melt-quenched amorphous Ge$_{26}$S$_{20}$Se$_{54}$ / ML-r2SCAN+rVV10 (remark: a learned potential made the glass) / ρ 3.7 g/cc
BaSr4O5 in I4/mmm, (110) surface / ML-r²SCAN / specific surface energy 0.5 J/m2
crystalline Ta3WC4 on amorphous SiO2 / ML-r²SCAN (remark: a learned potential made the glass) / unrelaxed work of adhesion 0.9 J/m2
melt-quenched amorphous Hf$_{0.65}$Mg$_{0.2}$Si$_{0.15}$O$_{1.8}$ / ML-r2SCAN+rVV10 (remark: a learned potential made the glass) / modulus of elasticity in tension 134 GPa
In2 Li3 N3 in R$\bar{3}$m / ML-HSE / estimated band gap E$_{g}$ 1.8 eV
Y$_{0.5}$Bi$_{0.5}$ScO$_{3}$/PbZr$_{0.75}$Sn$_{0.25}$O$_{3}$ heterojunction grown on PbZr$_{0.5}$Ti$_{0.5}$O$_{3}$(001) / an ML model of a dielectric-dependent hybrid + SOC (remark: this method failed a lab check) / ΔE$_{c}$ (PbZr$_{0.75}$Sn$_{0.25}$O$_{3}$ relative to Y$_{0.5}$Bi$_{0.5}$ScO$_{3}$) -0.9 eV
La3Y2Cr6AgO24 in Cc / ML-HSEsol / estimated band gap E$_{g}$ 2.0 eV
Si/SiGe (Ge content 40.625%) heterojunction grown on Ge(001) / ML-HSE06 + SOC (remark: this method failed a lab check) / ΔE$_{c}$ (Si$_{0.59375}$Ge$_{0.40625}$ relative to Si) 0.3 eV
Sm11Ru4Al9 in Cmmm, (230) surface / ML-r²SCAN / specific surface energy 1.2 J/m2
BaInGaAs2 in P63mc / ML-r²SCAN / estimated band gap E$_{g}$ 0.1 eV
Rh$_{2}$O$_{3}$(II), niobium substitutional on rhodium / ML-r2SCAN with HSE06 band edges (remark: further charges may be stable) / (0/−) level relative to the valence band maximum 2.3 eV
tetragonal Ba$_{2}$ZrO$_{4}$(001) covered by cubic Na$_{2}$Se(111) / ML-r2SCAN+rVV10 with HSE06 band edges / ΔE$_{v}$ (Na$_{2}$Se relative to Ba$_{2}$ZrO$_{4}$) 0.7 eV